ML-r²SCAN+rVV10 gives CoFeLa2B2 in P-4m2, #115 a states at the Fermi level of 0.533 per eV per atom.
ML-r²SCAN gives ZnZr2P in Amm2, #38 a hydrostatic bulk modulus of 140 GPa.